Estimated by a model fitted to DFT

Q: What does ML-HSE06 give for a strontium atom occupying a silicon site paired with a nitrogen atom at an interstitial site in sinoite (Si2N2O) (remark: shallow levels aren't counted)?
A: The location of ε(-1/-2) above the valence band edge is 3.63 eV.

Task: estimate the ML-predicted HSE06 result for a complex of a N_O substitution and S at an O site in bixbyite In2O3 (Ia-3) (remark: shallow levels aren't counted).
Answer: +3/+1 charge-state transition energy above the VBM 1.49 eV

Q: What does estimated HSE06 give for a Sb_Y substitution paired with Y substituting for O in cubic Y2O3 (Ia-3) (remark: shallow levels aren't counted)?
A: The 0/-1 thermodynamic level (from VBM) is 3.95 eV.

Q: What does surrogate HSE06 give for Cu on B's site next to P on B's site in cubic BN (remark: shallow levels aren't counted)?
A: The transition level above valence band (+1/0) is 1.85 eV.

Q: What does surrogate HSE06 give for Te on O's site next to a vacancy of O in low quartz (SiO2) (remark: shallow levels aren't counted)?
A: The +2/0 level, VBM-referenced is 2.83 eV.

Q: What does ML-predicted HSE06 give for the first-neighbour pair formed by the Hf-on-Ga substitution and an extra N atom between lattice sites in wurtzite GaN (P63mc) (remark: shallow levels aren't counted)?
A: The +2/+1 level, VBM-referenced is 0.93 eV.

Task: estimate the estimated HSE06 result for the V_O defect with S on the O sublattice as its nearest neighbour in periclase (MgO) (remark: shallow levels aren't counted).
Answer: +1/0 thermodynamic level (from VBM) 3.9 eV

Q: What does ML-estimated HSE06 give for a silver atom occupying a silicon site paired with zinc replacing a silicon atom in silicon (remark: shallow levels aren't counted)?
A: The transition level above valence band (0/-1) is 0.42 eV.

Q: What does ML-HSE06 give for the Ga_Sc-Fe_i pair in bixbyite Sc2O3 (remark: shallow levels aren't counted)?
A: The transition level above valence band (+3/+2) is 1.57 eV.

Q: What does ML-predicted HSE06 give for Ba at a site normally held by Hf adjacent to substitutional Mn on the Hf site in monoclinic HfO2 (P21/c) (remark: shallow levels aren't counted)?
A: The +1/0 charge-state transition energy above the VBM is 0.85 eV.

Q: What does estimated HSE06 give for the Sn_C-Te_C complex in cubic diamond (C) (remark: shallow levels aren't counted)?
A: The position of the +1/0 level above the VBM is 2.98 eV.

Task: estimate the estimated HSE06 result for a complex of Ba at a Hf site and Ga in place of one Hf atom in Hf0.5Zr0.5O2 in hafnia's polar orthorhombic form, with Hf and Zr in alternate (001) planes (remark: shallow levels aren't counted).
Answer: 0/-1 charge-state transition energy above the VBM 0.91 eV

Q: What does estimated HSE06 give for Si substituting for Ti and one Mo atom in place of a host Ti atom on neighbouring sites in anatase TiO2 (I41/amd) (remark: shallow levels aren't counted)?
A: The transition level above valence band (+1/0) is 3.41 eV.

Task: estimate the ML-HSE06 result for Ag on Al's site next to Sr on Al's site in α-Al2O3 (R-3c) (remark: shallow levels aren't counted).
Answer: -1/-2 ionization level above the VBM 2.03 eV

Q: What does ML-estimated HSE06 give for the nearest-neighbour configuration of Pd on the C sublattice and F at a site normally held by C in 4H-SiC (remark: shallow levels aren't counted)?
A: The ε(0/-1) − E_V is 2.35 eV.

Task: estimate the ML-estimated HSE06 result for the V_O defect and a vacant Zr site side by side in monoclinic ZrO2 (remark: shallow levels aren't counted).
Answer: position of the 0/-2 level above the VBM 1.61 eV

Task: estimate the ML-predicted HSE06 result for a nearest-neighbor pair of a carbon atom at an interstitial site and germanium replacing a tungsten atom in bulk 2H-WSe2 (remark: shallow levels aren't counted).
Answer: position of the +1/0 level above the VBM 0.05 eV

Task: estimate the surrogate HSE06 result for Ca in place of one Mo atom paired with a Ni atom at an interstitial site in bulk 2H-MoS2 (remark: shallow levels aren't counted).
Answer: thermodynamic charge transition level (0/-1) from the valence band 0.39 eV

Q: What does surrogate HSE06 give for substitutional O on the N sublattice next to Ta at an Al site in wurtzite AlN (remark: shallow levels aren't counted)?
A: The +2/+1 level relative to the VBM is 3.27 eV.

Q: What does estimated HSE06 give for the I-on-Ge substitution adjacent to one Te atom in place of a host Ge atom in diamond-cubic Ge (Fd-3m) (remark: shallow levels aren't counted)?
A: The position of the +3/+2 level above the VBM is 0.38 eV.

Task: estimate the ML-HSE06 result for the Lu_La-V_La pair in hexagonal La2O3 (P-3m1) (remark: shallow levels aren't counted).
Answer: energy of the 0/-1 transition above the valence band top 0.99 eV

Task: estimate the estimated HSE06 result for I on Te's site next to interstitial N in zinc-blende CdTe (F-43m) (remark: shallow levels aren't counted).
Answer: thermodynamic charge transition level (+2/+1) from the valence band 0.07 eV

Q: What does surrogate HSE06 give for In on Si's site next to interstitial Li in beta-Si3N4 (remark: shallow levels aren't counted)?
A: The 0/-2 level, VBM-referenced is 5.06 eV.

Task: estimate the ML-estimated HSE06 result for a nearest-neighbor pair of interstitial chlorine and a molybdenum atom occupying a gallium site in β-Ga2O3 (remark: shallow levels aren't counted).
Answer: (0/-1) level measured from the valence band maximum 3.77 eV